Learned estimates of DFT results (not simulated directly).

With ML-r²SCAN, we obtain for AgPb (space group Pnma) a Debye temperature of the mean phonon frequency of 133 K.

Calculations on SrRuO3 (space group P63/mmc) with ML-r²SCAN yield a Debye temperature of the mean phonon frequency of 584 K.

With ML-r²SCAN, we obtain for MgBe<sub>4</sub>Se<sub>5</sub> (space group P3m1) a Debye temperature of the mean phonon frequency of 560 K.

Calculations on Ca<sub>2</sub>Cu<sub>3</sub>O<sub>5</sub> (space group Cmmm) with ML-r²SCAN yield a Debye temperature of the mean phonon frequency of 573 K.

Calculations on RuSi<sub>4</sub>P<sub>4</sub> (space group P1) with ML-r²SCAN yield a Debye temperature of the mean phonon frequency of 633 K.

With ML-r²SCAN, we obtain for barium bismuth oxyborate (space group P2<sub>1</sub>/m) a Debye temperature of the mean phonon frequency of 756 K.

With ML-r2SCAN+rVV10, we obtain for CaAgScTe3 (space group C2/m) a Debye temperature of the mean phonon frequency of 221 K.

With ML-r2SCAN+rVV10, we obtain for Sr<sub>2</sub>CaSbAs (space group Cmc2<sub>1</sub>) a Debye temperature of the mean phonon frequency of 228 K.

Calculations on Na<sub>6</sub>SrI<sub>8</sub> (space group Fm-3m) with ML-r2SCAN+rVV10 yield a Debye temperature of the mean phonon frequency of 174 K.

Calculations on Y<sub>3</sub>GaO<sub>6</sub> (space group Cmc2<sub>1</sub>) with ML-r²SCAN yield a Debye temperature of the mean phonon frequency of 649 K.

With ML-r2SCAN+U, we obtain for lithium hexafluoroniobate (space group P-1) a Debye temperature of the mean phonon frequency of 577 K.

Calculations on Hf8C5 (space group R-3m) with ML-r²SCAN yield a Debye temperature of the mean phonon frequency of 581 K.

With ML-r²SCAN, we obtain for ZnGaI<sub>4</sub> (space group P-42c) a Debye temperature of the mean phonon frequency of 180 K.

With ML-r²SCAN, we obtain for Ba4TeSeF4 (space group I-42d) a Debye temperature of the mean phonon frequency of 274 K.

Calculations on NbCo<sub>15</sub>Se<sub>26</sub> (space group Cm) with ML-r2SCAN+rVV10 yield a Debye temperature of the mean phonon frequency of 359 K.

Calculations on CoSF (space group P2/m) with ML-r²SCAN yield a Debye temperature of the mean phonon frequency of 491 K.

Calculations on Sr3GdGaFe3O10 (space group Pmma) with ML-r2SCAN+U yield a Debye temperature of the mean phonon frequency of 570 K.

Calculations on HgZnPF (space group P4/nmm) with ML-r²SCAN yield a Debye temperature of the mean phonon frequency of 330 K.

With ML-r²SCAN, we obtain for low-temperature lithium arsenate a Debye temperature of the mean phonon frequency of 834 K.

With ML-r²SCAN, we obtain for Nb3WFe8 (space group P3m1) a Debye temperature of the mean phonon frequency of 391 K.

With ML-r2SCAN+U, we obtain for Co<sub>5</sub>NiO<sub>8</sub> (space group R-3m) a Debye temperature of the mean phonon frequency of 817 K.

With ML-r2SCAN+U, we obtain for Ca<sub>5</sub>Mn<sub>4</sub>FeO<sub>10</sub> (space group C2/m) a Debye temperature of the mean phonon frequency of 551 K.

With ML-r2SCAN+rVV10, we obtain for aluminium oxychloride (space group Pmmn) a Debye temperature of the mean phonon frequency of 726 K.

Calculations on ScCuIn<sub>2</sub>S<sub>4</sub> (space group I-4) with ML-r²SCAN yield a Debye temperature of the mean phonon frequency of 343 K.